Estimates for ideal, clean interfaces

We ran surrogate r2SCAN+rVV10 on Fm-3m Pd(110) on Pm-3m Ti3AlC(110) and found that its interfacial work of separation is 5.28 J/m².

We ran surrogate r2SCAN+rVV10 on F-43m CdS(110) grown on P-4m2 AlInP2(100) [zincblende (110)] and found that its interfacial work of separation is 1.79 J/m².

We ran surrogate r2SCAN+rVV10 on Pnma HfSi(210) grown on Fm-3m LaN(100) (remark: this method failed a lab check: work of separation) and found that its interfacial work of separation is 2.28 J/m².

When Pm-3m PrCd(111) grown on Pnma GdGaO3(110) is calculated with surrogate r2SCAN+rVV10 (remark: this method failed a lab check: work of separation), the interfacial work of separation is 1.93 J/m².

When Im-3m Ta(110) on Fd-3m ZnAl2S4(110) is calculated with surrogate r2SCAN+rVV10 (remark: this method failed a lab check: work of separation), the interfacial work of separation is 2.18 J/m².

We ran surrogate r2SCAN+rVV10 on F-43m ZnTe(110) grown on Imma NiFe2O4(100) [spinel (110)] and found that its interfacial work of separation is 1.17 J/m².

We ran surrogate r2SCAN+rVV10 on I4/mcm Ir3Si(101) on I4/mcm Co2B(101) and found that its interfacial work of separation is 4.57 J/m².

When Fd-3m Lu2Sn2O7(110) grown on P4_2/nmc HfO2(100) is calculated with surrogate r2SCAN+rVV10, the interfacial work of separation is 2.04 J/m².

We ran surrogate r2SCAN+rVV10 on Pt(001) on diamond-structured C(001) (remark: this method failed its lab check) and found that its interfacial work of separation is 3.65 J/m².

When I-4m2 KGa3(112) grown on P4/nmm CaHCl(001) is calculated with surrogate r2SCAN+rVV10, the interfacial work of separation is 0.26 J/m².

We ran surrogate r2SCAN+rVV10 on R-3m Bi2GeTe4(0001) on R-3m Bi2Te2Se(0001) and found that its interfacial work of separation is 0.3 J/m².

When P-6m2 WC(10-11) grown on Fm-3m LaH2(111) is calculated with surrogate r2SCAN+rVV10, the interfacial work of separation is 2.51 J/m².

When Fd-3m LuRh2(110) grown on Fd-3m LiZn(110) is calculated with surrogate r2SCAN+rVV10, the interfacial work of separation is 3.04 J/m².

When Fd-3m LuIr2(110) grown on R-3c TeO3(01-12) is calculated with surrogate r2SCAN+rVV10 (remark: this method failed a lab check: work of separation), the interfacial work of separation is 4.92 J/m².

We ran surrogate r2SCAN+rVV10 on P-3m1 BaMg2Sb2(10-11) grown on Fm-3m CaO(100) and found that its interfacial work of separation is 0.55 J/m².

We ran surrogate r2SCAN+rVV10 on P4/mmm Sr2Nb5O9(001) grown on R3m CsGeI3(11-20) (remark: this method failed a lab check: work of separation) and found that its interfacial work of separation is 0.67 J/m².

When P6_3/mmc AlTi4N3(0001) grown on R-3c TeO3(01-12) is calculated with surrogate r2SCAN+rVV10 (remark: this method failed a lab check: work of separation), the interfacial work of separation is 10.31 J/m².

When AgMg(110) on ZrO2(−111) (baddeleyite structure) is calculated with surrogate r2SCAN+rVV10 (remark: this method failed a lab check: a work of adhesion's change between two substrates), the interfacial work of separation is 0.82 J/m².

We ran surrogate r2SCAN+rVV10 on Im-3m W(111) grown on P6/mmm LaCu2(0001) and found that its interfacial work of separation is 4.76 J/m².

We ran surrogate r2SCAN+rVV10 on I4/mmm WSi2(001) grown on Cmcm Zr3AlN(021) and found that its interfacial work of separation is 4.02 J/m².

When P-3m1 Ta2C(0001) grown on Fm-3m Ag(100) is calculated with surrogate r2SCAN+rVV10, the interfacial work of separation is 3.3 J/m².

We ran surrogate r2SCAN+rVV10 on Pm-3m LuMg(110) grown on Fd-3m LaRh2(100) and found that its interfacial work of separation is 3.3 J/m².

We ran surrogate r2SCAN+rVV10 on Fm-3m Pd(110) grown on R-3m RbLaS2(0001) (remark: this method failed a lab check: work of separation) and found that its interfacial work of separation is 0.35 J/m².

We ran surrogate r2SCAN+rVV10 on Pm-3n V3Ge(100) grown on Fd-3m Ge(111) (remark: this method failed a lab check: work of separation) and found that its interfacial work of separation is 2.87 J/m².

When Pm-3n Cr3Si(111) grown on P6_3/mmc LaSeF(10-12) is calculated with surrogate r2SCAN+rVV10 (remark: this method failed a lab check: work of separation), the interfacial work of separation is 1.98 J/m².

We ran surrogate r2SCAN+rVV10 on Fm-3m Co2MnSi(110) grown on P6_422 TaSi2(10-10) and found that its interfacial work of separation is 3.5 J/m².

We ran surrogate r2SCAN+rVV10 on Fm-3m Au(111) grown on C222_1 Y3TaO7(100) (remark: this method failed a lab check: work of separation) and found that its interfacial work of separation is 0.71 J/m².

When Im-3m Nb(100) grown on P6/mmm AlB2(10-12) is calculated with surrogate r2SCAN+rVV10, the interfacial work of separation is 4.17 J/m².

When Fdd2 Y3Ge5(010) grown on P2_1/m ZrSe3(001) is calculated with surrogate r2SCAN+rVV10 (remark: this method failed a lab check: work of separation), the interfacial work of separation is 0.95 J/m².

We ran surrogate r2SCAN+rVV10 on I4_1/amd Sn(100) grown on Pnnm FeSe2(101) (remark: this method failed a lab check: work of separation) and found that its interfacial work of separation is 1.02 J/m².

When Pm-3m LiTl(100) grown on F-43m CdSe(110) is calculated with surrogate r2SCAN+rVV10 (remark: this method failed a lab check: work of separation), the interfacial work of separation is 0.94 J/m².

When Im-3m Li(110) grown on Fd-3m Si(111) is calculated with surrogate r2SCAN+rVV10 (remark: this method failed a lab check: work of separation), the interfacial work of separation is 2.47 J/m².